Formula; Theory; Grain-boundary segregation free energy ΔG_seg [eV]
Mo impurity in Ni at T = 600 K; ML-r²SCAN; -0.28
Os impurity in Mo at T = 900 K; ML-r²SCAN; -0.85
Zr impurity in Al at T = 650 K; ML-r²SCAN; -0.43
La impurity in Ta at T = 900 K; ML-r²SCAN; -1.30
Pd impurity in W at T = 800 K; ML-r²SCAN; -1.48
Se in Ru at 600 K; ML-r²SCAN; -1.23
In impurity in Al at T = 850 K; ML-r²SCAN; -0.49
Br-doped hcp-Co at 800 K; ML-r²SCAN; -1.09
Bi impurity in Rh at T = 750 K; ML-r²SCAN; -0.92
B-doped hcp-Co at 800 K; ML-r²SCAN; -1.28
S impurity in Al at T = 700 K; ML-r²SCAN; -1.04
Ba in Ag at 700 K; ML-r²SCAN; -1.33